A fitted model's guesses for materials that may not exist (not first-principles results).

Calculations on Cr3B7Se13Cl (F-43c) with ML-r2SCAN+U and HSE06 yield a birefringence of 0.013.

With ML-r2SCAN+rVV10, we obtain for SnAg4 (P21/m) a modulus of elasticity of 66 GPa.

Calculations on C18H28N2Si2 (P-1) with ML-r2SCAN+rVV10 shifted to the HSE06 gap yield a long-wavelength refractive-index anisotropy of 0.30.

With ML-r2SCAN, we obtain for W2TlNaO8 (P2/c) a conduction-band polaron mass of 5.8 m_0.

With ML-r2SCAN+rVV10 shifted to the HSE06 gap, we obtain for C22H17N (C2) a long-wavelength refractive-index anisotropy of 0.32.

With ML-r2SCAN+rVV10, we obtain for YSc2Cu3SiTe2Ru3 (P3m1) an ε″(633 nm) of 20.3.

With ML-r2SCAN+rVV10, we obtain for Ce(001) on ZrO2(110) (polar orthorhombic hafnia structure) a film–substrate separation of 1.84 angstrom.

Calculations on Mn12Nd (I4/mmm) with ML-r2SCAN yield an ε″(633 nm) of 18.1.

With ML-r2SCAN, we obtain for Cu3Fe4AlMn4N4 (R-3m) a lowest unscreened intraband plasma energy over electric-field directions of 1.79 eV.

With ML-r2SCAN, we obtain for Sn2Au2Ba3 (C2/m) a theoretical density of 7.13 g/cm3.

Calculations on MnMg3S4 (P2/c) with ML-r2SCAN shifted to the HSE06 gap yield a long-wavelength refractive-index anisotropy of 0.0041.

Calculations on In9Na3C2Br24 (I-4m2) with ML-r2SCAN+U shifted to the HSE06 gap yield an α_direct at λ = 589 nm of 0.0 per μm.